CdMnS4 bilayer; ML-r2SCAN+rVV10 (remark: this method failed a lab check); separation work 0.408 J/m^2
bilayer Ni2SbSe2; ML-r2SCAN+rVV10 (remark: this method failed a lab check); separation work 0.492 J/m^2
MoP2S7 bilayer; ML-r2SCAN+rVV10 (remark: this method failed a lab check); separation work 0.224 J/m^2
Nb2CuS4 bilayer; ML-r2SCAN+rVV10 (remark: this method failed a lab check); separation work 0.404 J/m^2
ZrCdTeO6 bilayer; ML-r2SCAN+rVV10 (remark: this method failed a lab check); separation work 0.441 J/m^2
FeI2 bilayer; ML-r2SCAN+rVV10 (remark: this method failed a lab check); separation work 0.216 J/m^2
bilayer GeBr2; ML-r2SCAN+rVV10 (remark: this method failed a lab check); separation work 0.206 J/m^2
bilayer ZrCl(OH); ML-r2SCAN+rVV10 (remark: this method failed a lab check); separation work 0.338 J/m^2
Mg2Al2S5 bilayer; ML-r2SCAN+rVV10 (remark: this method failed a lab check); separation work 0.246 J/m^2
CuI bilayer; ML-r2SCAN+rVV10 (remark: this method failed a lab check); separation work 0.255 J/m^2
Sb2Se2O bilayer; ML-r2SCAN+rVV10 (remark: this method failed a lab check); separation work 0.327 J/m^2
TiOSe bilayer; ML-r2SCAN+rVV10 (remark: this method failed a lab check); separation work 0.317 J/m^2
Nb2NiS6 bilayer; ML-r2SCAN+rVV10 (remark: this method failed a lab check); separation work 0.340 J/m^2
bilayer BiSbTe3; ML-r2SCAN+rVV10 (remark: this method failed a lab check); separation work 0.308 J/m^2
bilayer NbNi2Te3; ML-r2SCAN+rVV10 (remark: this method failed a lab check); separation work 0.357 J/m^2
bilayer Bi2O3; ML-r2SCAN+rVV10 (remark: this method failed a lab check); separation work 0.414 J/m^2
CuS2Br bilayer; ML-r2SCAN+rVV10 (remark: this method failed a lab check); separation work 0.271 J/m^2
PbAs2S4 bilayer; ML-r2SCAN+rVV10 (remark: this method failed a lab check); separation work 0.296 J/m^2
TaTe4Br bilayer; ML-r2SCAN+rVV10 (remark: this method failed a lab check); separation work 0.300 J/m^2
bilayer TaPd2Se2; ML-r2SCAN+rVV10 (remark: this method failed a lab check); separation work 0.383 J/m^2
SiSb2 bilayer; ML-r2SCAN+rVV10 (remark: this method failed a lab check); separation work 0.321 J/m^2
CdSeO3(H2O) bilayer; ML-r2SCAN+rVV10 (remark: this method failed a lab check); separation work 0.256 J/m^2
PdTe bilayer; ML-r2SCAN+rVV10 (remark: this method failed a lab check); separation work 0.761 J/m^2
VNi2Te3 bilayer; ML-r2SCAN+rVV10 (remark: this method failed a lab check); separation work 0.357 J/m^2
bilayer MnSiTe3; ML-r2SCAN+rVV10 (remark: this method failed a lab check); separation work 0.289 J/m^2
AgGaP2Se6 bilayer; ML-r2SCAN+rVV10 (remark: this method failed a lab check); separation work 0.266 J/m^2
Ta4Co2PdSe12 bilayer; ML-r2SCAN+rVV10 (remark: this method failed a lab check); separation work 0.340 J/m^2
InSeTe bilayer; ML-r2SCAN+rVV10 (remark: this method failed a lab check); separation work 0.304 J/m^2
AuNaCl4 bilayer; ML-r2SCAN+rVV10 (remark: this method failed a lab check); separation work 0.217 J/m^2
CdTe2O6 bilayer; ML-r2SCAN+rVV10 (remark: this method failed a lab check); separation work 0.638 J/m^2
CuBiAs2Te6 bilayer; ML-r2SCAN+rVV10 (remark: this method failed a lab check); separation work 0.351 J/m^2
bilayer Ti2SbTe2; ML-r2SCAN+rVV10 (remark: this method failed a lab check); separation work 0.382 J/m^2